Surrogate-model predictions

bismuth ferrite (11-20) [R3c] deposited on aluminum tantalate (010) [Pbcn]
functional: ML-estimated r2SCAN+rVV10
work of separation: 1.79 J m-2

P4/nmm LaCuOS(001) on Fm-3m BaS(100)
functional: ML-estimated r2SCAN+rVV10
work of separation: 0.97 J m-2

iron rhodium (110) [Pm-3m] deposited on titanium trialuminide (001) [I4/mmm]
functional: ML-estimated r2SCAN+rVV10
work of separation: 3.69 J m-2

LaZn(110) [Pm-3m] deposited on tantalum nitride (11-20) [P-6m2]
functional: ML-estimated r2SCAN+rVV10
work of separation: 3.61 J m-2

Fm-3m TaN(100) on Pm-3m Ca3PN(100)
functional: ML-estimated r2SCAN+rVV10
remark: this method failed a lab check: work of separation
work of separation: 1.56 J m-2

barium bromide (101) [Pnma] deposited on potassium tetrachloropalladate(II) (111) [P4/mmm]
functional: ML-estimated r2SCAN+rVV10
work of separation: 0.31 J m-2

P-6m2 TaN(10-10) on Fm-3m HfC(100)
functional: ML-estimated r2SCAN+rVV10
work of separation: 1.27 J m-2

C2/m NbSb2(001) on P21/c Pd7Se2(001)
functional: ML-estimated r2SCAN+rVV10
work of separation: 3.1 J m-2